## R-3c ScBO3(10-11) on P-4m2 AlInP2(100) [zincblende (110)], fit 2
ML-r²SCAN+rVV10 with HSE06 band edges results
ΔEv (film relative to the substrate): -3.2 eV

## NiCu12Au3 (Pma2)
ML-r2SCAN results
incompressibility: 165 GPa